Surrogate-model predictions

With ML-hybrid DFT (HSE06), we obtain for titanium replacing hafnium complexed with tungsten replacing hafnium in baddeleyite-type hafnium oxide a binding energy (positive if they attract) (Fermi level at the conduction band's bottom) of -0.68 eV.
Calculations on sodium replacing aluminum complexed with zirconium replacing aluminum in sapphire (alumina) with ML-estimated hybrid DFT (HSE06) yield a binding energy (positive if they attract) (Na_Al(0) + Zr_Al(+1) → Na_Al–Zr_Al(+1)) of 0.62 eV.
With surrogate hybrid DFT (HSE06), we obtain for a nitrogen-site vacancy complexed with lithium at an interstitial site in wurtzite gallium nitride (P63mc, hexagonal) a binding energy (positive if they attract) (between neutral defects) of 1.3 eV.
With ML-estimated hybrid DFT (HSE06), we obtain for magnesium replacing zirconium complexed with lithium at an interstitial site in monoclinic zirconia (P21/c, monoclinic) a binding energy (positive if they attract) (Mg_Zr(-2) + Li_i(+1) → Mg_Zr–Li_i(-1)) of 1.08 eV.
With estimated hybrid DFT (HSE06), we obtain for cadmium replacing carbon complexed with oxygen at an interstitial site in 4H-silicon carbide a binding energy (positive if they attract) (Cd_C(-2) + O_i(0) → Cd_C–O_i(-2)) of 0.46 eV.
Calculations on indium replacing tin complexed with indium replacing tin in rutile tin dioxide (P42/mnm, tetragonal) with ML-predicted hybrid DFT (HSE06) yield a binding energy (positive if they attract) (Fermi level at mid-gap) of -0.39 eV.
Calculations on barium replacing boron complexed with silicon replacing boron in BN (boron nitride) (F-43m, cubic) with ML-predicted hybrid DFT (HSE06) yield a binding energy (positive if they attract) (Ba_B(-1) + Si_B(+1) → Ba_B–Si_B(0)) of 0.75 eV.
With ML-predicted hybrid DFT (HSE06), we obtain for iron replacing hafnium complexed with scandium replacing hafnium in HfZrO4 (HZO) (Pc, monoclinic) (ordered alloy) a binding energy (positive if they attract) (between neutral defects) of 0.38 eV.
Calculations on bromine replacing oxygen complexed with fluorine at an interstitial site in wurtzite zinc oxide (P63mc, hexagonal) with surrogate hybrid DFT (HSE06) yield a binding energy (positive if they attract) (Fermi level at the conduction band's bottom) of 0.76 eV.
With ML-predicted hybrid DFT (HSE06), we obtain for a substitutional gold atom complexed with nickel at an interstitial site in diamond cubic silicon a binding energy (positive if they attract) (between neutral defects) of 0.64 eV.
With ML-predicted hybrid DFT (HSE06), we obtain for phosphorus replacing silicon complexed with nitrogen at an interstitial site in alpha-quartz silica (P3221, trigonal) a binding energy (positive if they attract) (Fermi level at the conduction band's bottom) of 0.28 eV.
Calculations on magnesium replacing aluminum complexed with phosphorus replacing aluminum in w-aluminum nitride with ML-hybrid DFT (HSE06) yield a binding energy (positive if they attract) (Fermi level at the valence band's top) of 0.54 eV.
Calculations on barium replacing aluminum complexed with zirconium replacing aluminum in rhombohedral lanthanum aluminate (R-3c, rhombohedral) with ML-hybrid DFT (HSE06) yield a binding energy (positive if they attract) (Fermi level at mid-gap) of 0.23 eV.
With ML-estimated hybrid DFT (HSE06), we obtain for iron replacing gallium complexed with titanium replacing gallium in beta-gallium oxide a binding energy (positive if they attract) (Fe_Ga(0) + Ti_Ga(0) → Fe_Ga–Ti_Ga(0)) of 0.29 eV.
Calculations on a silicon-site vacancy complexed with sodium at an interstitial site in beta-silicon nitride with ML-estimated hybrid DFT (HSE06) yield a binding energy (positive if they attract) (v_Si(-3) + Na_i(+1) → v_Si–Na_i(-2)) of 3.97 eV.
With ML-hybrid DFT (HSE06), we obtain for an indium-site vacancy complexed with interstitial oxygen in bixbyite indium oxide a binding energy (positive if they attract) (between neutral defects) of 1.52 eV.